Estimates for ideal, clean interfaces

Task: estimate the surrogate r²SCAN+rVV10 result for cubic TiW(100) [bcc (100)] covered by hexagonal Mo2GaC(10-10).
Answer: work of separation per unit area 4.24 J m⁻²

Q: What does surrogate r²SCAN+rVV10 give for cubic CoSi(100) covered by tetragonal Ta2Ni(110)?
A: The work of separation per unit area is 5.09 J m⁻².

Task: estimate the surrogate r²SCAN+rVV10 result for Im-3m Cr(110) on R-3m CuFeO2(01-12) (remark: this method failed a lab check: work of separation).
Answer: work of separation per unit area 2.18 J m⁻²

Task: estimate the surrogate r²SCAN+rVV10 result for CuPd(110) on top of LaScO3(100) (remark: this method failed a lab check: a work of adhesion's change between two substrates).
Answer: interface separation energy 1.34 J m⁻²

Q: What does surrogate r²SCAN+rVV10 give for cubic CoGa(110) covered by tetragonal NbIr(100)?
A: The work of separation per unit area is 4.59 J m⁻².

Q: What does surrogate r²SCAN+rVV10 give for cubic LaRu2(111) covered by hexagonal Ti2AlN(0001)?
A: The work of separation per unit area is 3.03 J m⁻².

Task: estimate the surrogate r²SCAN+rVV10 result for cubic Li3Sb(111) covered by trigonal SrMg2N2(0001).
Answer: work of separation per unit area 0.79 J m⁻²

Task: estimate the surrogate r²SCAN+rVV10 result for P-31m Ta2N(11-2-1) on Fm-3m Th(100).
Answer: work of separation per unit area 3 J m⁻²